ML-DFT-r2SCAN predicts that the (21-30) surface plane of Nb2MgAl3 (No. 194) has a work function of 4.03 eV. ML-DFT-r2SCAN predicts that the (101) surface of Cu2CdGeSe2S2 (C2) (from the bulk band edges) has a valence band maximum below the vacuum level of 5.32 eV. ML-r2SCAN with HSE06 band edges predicts that V3Ir on Si(110), with segregated La (remark: this method failed a lab check) has an electron Schottky barrier of 0.43 eV. ML-r2SCAN with HSE06 band edges predicts that Nb3Ga2 on top of AlP (001) (remark: this method failed a lab check) has an electron Schottky barrier of 0.59 eV. ML-DFT-r2SCAN gives Ti3Nb3ZnInC2 (No. 8) an estimated energy gap of 0.00 eV. ML-r2SCAN+rVV10 gives cubic NiMnSb (110) on a hexagonal MoTe2 (0001) substrate (remark: this method failed a lab check) an ideal work of separation (W_sep) of 0.66 J m-2. ML-DFT-r2SCAN gives Yb3Ge5 on AlP(110) an interface energy per unit area of 0.37 J m-2. ML-DFT-HSE06 predicts that the (001) surface plane of Ga2C2O7 (No. 14) (from the bulk band edges) has a valence band maximum below the vacuum level of 9.71 eV. ML-r2SCAN+U gives the (010) surface plane of BeGeN2 (No. 33) a surface energy γ of 2.12 J m-2. ML-DD-RSH-CAM gives O vacancy in Sr2CoNbO6 (Fm-3m) (remark: further charges may be stable) a (+/0) donor level above the valence band of 3.95 eV. ML-r2SCAN+rVV10 gives γ-Bi2MoO6 (100) on a cubic SiGe (110) substrate (remark: this method failed a lab check) an ideal work of separation (W_sep) of 1.76 J m-2. ML-DFT-r2SCAN predicts that Na2Au2SeS (No. 38) has a shear elastic modulus of 9.2 GPa. ML-r2SCAN+D3 predicts that glassy germanium-arsenic-selenium (39 at.% Ge, 12 at.% As and 49 at.% Se) (remark: a learned potential made the glass) has an energy of formation per atom of -0.10 eV atom⁻¹. ML-r2SCAN+rVV10 gives orthorhombic CaSO4 (100) on a trigonal Te (10-10) substrate (remark: this method failed a lab check) an ideal work of separation (W_sep) of 0.26 J m-2. ML-r2SCAN with HSE06 band edges gives ErZn12 on top of 6H-SiC (000-1) (remark: this method failed a lab check; 4f levels left out) an electron Schottky barrier of 2.41 eV. ML-DFT-r2SCAN predicts that Cu2VO3(PO4) (Cm) has an electron effective mass of 8.4 m₀.